ZnSiP2 (I-42d, No. 122) by ML-r2SCAN and r2SCAN+rVV10 -> lattice contribution to the permittivity ε_latt 1.7
CsSr3IrO6 (R-3c) by ML-DFT-r2SCAN -> total magnetic moment per atom 0.00 μB/atom
Mo2MnSi2 (I4mm) by ML-DFT-r2SCAN (remark: probably metallic, and in good metals electrons carry most of the heat) -> κ_ph,min 1.5 W/mK
Cd2CrSbSe6 (C2/c, No. 15) by ML-r2SCAN+rVV10 shifted to the HSE06 gap -> coefficient of direct absorption for 589 nm light 21 per μm
Pb(001) on PbWO4(001) (scheelite structure) by ML-r2SCAN+rVV10 (remark: this method failed a lab check) -> work of adhesion (capped at twice the metal surface energy) 0.33 J/m2
Ti3SbO8 (R-3m, No. 166) by ML-DFT-r2SCAN -> total magnetic moment per atom 0.00 μB/atom
KScMgWO6 (P21/m, No. 11) by ML-DFT-r2SCAN -> ΔH_f (incl. SOC) -2.8 eV/atom
Cu2Zn6Al (C2/m) by ML-DFT-r2SCAN -> volume per atom 14 Å^3/atom